Values estimated by a neural network for materials that may not exist (not simulated directly):

ThBe13W3N16 (space group Pmn21) was studied in ML-r²SCAN, where its specific heat at constant volume at 298 K equals 0.421 J/(g K).